Estimates, from a fitted model

# ML-estimated C_12 [GPa]; ML-estimated Debye temperature [kelvins]; ML-estimated mean atomic volume [Å^3]
Ni0.6Pt0.4 173 335 12.73
Te2Pd0.99Au0.01 54 206 24.0
NaNbSe3 25.8 186 24.0
PbMg0.45Nb0.55O3 (Pm-3m) 80 347 13.01
Ir3C (R-3c) 243 341 12.35
VGaS4 9.2 253 22.3
Zr0.95Ti0.05C0.94 101 701 13.17
Mg2Mn0.9Ti0.1 (I4/mmm) 24.7 395 19.00
Cs0.94Rb0.06 2.31 41.2 109.3
Sm2Cr2O7 118 501 11.74
ErSi1.5865Ge0.0835 55 382 18.85
SmCuBr5 11.6 143 29.6
Ge0.4Sn0.6 34.9 251 29.3
Ni0.9Re0.1 157 425 11.24
V0.11Ru0.89 174 489 13.64
Nb0.36Co2.64 143 455 11.79